Within ML-r2SCAN, La2Pt6GaB [I4mm] is found to have a colour CIELAB (L*) of 80.2.